# Predictions of a model fitted to DFT for known or invented materials

We ran ML-DFT-r2SCAN on monoclinic Ba4Tm2In2Ga2Se13 (Pc, no. 7) and found that its electron effective mass is 0.54 electron masses. We ran an ML model of the study of a defect (r2SCAN+rVV10, against HSE06's band edges) on Bi_S in orthorhombic MgHg2S3 (Imm2, no. 44) (remark: further charges may be stable) and found that its defect's formation energy in mid-gap, under the growth that favours it is 2.10 eV. When the junction between In0.25Ga0.75As0.75Sb0.25 and Al0.1875Ga0.8125As, strained to Al0.1875Ga0.8125P (001) is calculated with ML-HSE06 + SOC (remark: this method failed a lab check), the electron barrier from the first layer into the second is 0.37 eV. When SrTiO3(100) [Pm-3m] covered by TiTe2(0001) [P-3m1] is calculated with ML-r2SCAN+rVV10 with HSE06 band edges (remark: this method failed a lab check), the electron barrier is 1.66 eV.